Estimated by a model fitted to DFT

- cubic TmMg(110) on orthorhombic Zr<sub>2</sub>Se(110): ML-estimated r2SCAN+rVV10 work of separation 2.3 J/m²
- Im-3m Nb(110) on Cmcm CaAg(010): ML-estimated r2SCAN+rVV10 work of separation 1.8 J/m²
- tetragonal Pt<sub>2</sub>Si(100) on orthorhombic RuP<sub>2</sub>(010): ML-estimated r2SCAN+rVV10 (remark: this method failed a lab check: work of separation) work of separation 2.4 J/m²
- orthorhombic SrCaGe(001) on β-TeO<sub>3</sub>(01-12): ML-estimated r2SCAN+rVV10 work of separation 4.9 J/m²